ML-r2SCAN+rVV10 predicts that the TiC(100)/1L-MoSi₂N₄ junction has a work of adhesion W_adh for rigid separation of 0.39 J m⁻². ML-r2SCAN+rVV10 gives the Ir(100)/1L-HfSe₂ junction a work of adhesion W_adh for rigid separation of 1.54 J m⁻². ML-r2SCAN+rVV10 gives the Al(100)/1L-HfS₂ junction a work of adhesion W_adh for rigid separation of 0.39 J m⁻². ML-r2SCAN+rVV10 predicts that monolayer HfSe2 on Ni(111) has a work of adhesion W_adh for rigid separation of 1.13 J m⁻².